Ag1 Ni1 Zn6 (space group P4/mmm) by ML-r2SCAN → reflectance (450 nm) 67 %
Cu1 Pd2 Sb1 (space group Fm$\bar{3}$m) by ML-r2SCAN → rms Fermi velocity 9 ×10⁵ m/s
Al9 La1 Zn3 (space group C2/m) by ML-r2SCAN → interband ε2 (0.75 eV) 122
S8 Sc2 Y5 (space group Immm), neutral Vac$_\text{Y}$, yttrium-rich environment by ML-r2SCAN → unrelaxed formation energy 1.9 eV